According to ML-r2SCAN+rVV10, SeS [Fmm2] has a net spin moment of 0.000 Bohr magnetons per atom.
At the ML-r2SCAN with HSE06 band edges level, Se on Ge's site in Sn4SeGe3O12 [I4mm] (in the growth that favours it most) (remark: further charges may be stable) shows a formation energy E_f of the defect with charge +2 for a Fermi level at the top of the valence band of 2.17 eV.
At the ML-r2SCAN+U level, MgMnB2O5 [P21/c] shows an estimated volume deformation potential of the band gap aV of -1.04 eV.
At the ML-r2SCAN level, Pt2Zn [I4/mmm, no. 139] shows an elastic constant C66 of 58.5 GPa.
According to ML-r2SCAN, Ni8Re4Ti2V7 [P-31m, no. 162] has a reflectivity at 650 nm of 60.1 %.
At the ML-r2SCAN level, CuNb2Ti [Pmmn, no. 59] shows an interband imaginary permittivity ε″ at 1.5 eV of 34.9.
According to ML-r2SCAN, Au3Mg4Nb2 [C2/m, no. 12] has a volume-normalised absorption cross-section of a small spherical particle in water over 400–700 nm of 14.8 μm²/μm³.
According to ML-r2SCAN+rVV10, GeNSe2Y4 [P2/m, no. 10] has an avg. Im ε_inter for λ from 800 to 2500 nm of 4.6.
At the ML-r2SCAN+rVV10 level, CaMgSb [I4/mmm, no. 139] shows a wavelength of the reflectance dip of 575 nm.
According to ML-r2SCAN+U+rVV10 shifted to the HSE06 gap, Br6InMnNa [P312, no. 149] has an index of refraction for c-polarized light (589 nm) of 1.99.
According to ML-HSE06, the (102) Mn3Se5Si surface [P21, no. 4] (from the bulk band edges) has a CBM depth below vacuum of 3.92 eV.
According to ML-HSE06, BBr12F3MgNb2 [P1, no. 1] has an estimated lowest direct bandgap of 2.70 eV.